VCuSb in P4/nmm by ML-r²SCAN+rVV10 => magnetization M 0.000 μ_B/atom
Hg3ZnS4 in P-43m, I on S's site, in the growth that favours it most by ML-r²SCAN+rVV10 with HSE06 band edges (remark: further charges may be stable) => E_form at the VBM (q = -1) 3.14 eV
TlO2H in P21/m by ML-DFT (r2SCAN) => elastic modulus c12 61 GPa
Ge8H8BrNO2 in P-1 by ML-r²SCAN+rVV10 => atomic volume 15.8 Å3/atom
tetragonal CaCo₂P₂ (calcium cobalt phosphide) in No. 139 by ML-DFT (r2SCAN) => spectral position of the reflectivity minimum 481 nm
triclinic In₃GaAs₂P₂ in No. 2 by ML-r²SCAN+rVV10 => ⟨ωph⟩ 183 1/cm
monoclinic Pr₃OsI₃ (praseodymium osmium iodide) in No. 11 by ML-r²SCAN+rVV10 => transverse speed of sound 1.58 km s⁻¹
tetragonal AgBa₂AlS₄ (silver barium aluminum sulfide) in No. 121 by ML-DFT (r2SCAN) => universal anisotropy index A^U 0.36
hexagonal Sc₃IrSr₂AlSn₂ in No. 191 by ML-DFT (r2SCAN) => λ × ρ0 31.8 ×10⁻¹⁶ Ω m²
SrGeTe2 in C2/c by ML-hybrid DFT (HSE06) => estimated lowest direct energy gap with spin–orbit effects 1.82 eV
ScIr2Cu in Fm-3m by ML-DFT (r2SCAN) => volume-normalized absorption cross section of a small nanosphere in water (400–700 nm) 16.6 μm²/μm³
triclinic C₅H₄CdN₁₀ in No. 2 by ML-DFT (r2SCAN) => vibrational Helmholtz energy A_vib at 100 K 168.1 meV per atom
Nd3Ge2O8Cl in Pnma, at 300 K by ML-DFT (r2SCAN) => lattice thermal conductivity at a crystallite size of 100 nm 2.24 W/(m K)
monoclinic MoP₂ (molybdenum phosphide) in No. 12 by ML-DFT (r2SCAN) => λ × ρ0 30.9 ×10⁻¹⁶ Ω m²
trigonal Sr₂BiCoTi₂O₉ in No. 158 by ML-r²SCAN+rVV10 shifted to the HSE06 gap => long-wavelength refractive index 2.30
trigonal CaMgNiF₆ (calcium magnesium nickel fluoride) in No. 163 by ML-DFT (r2SCAN) => Δn 0.023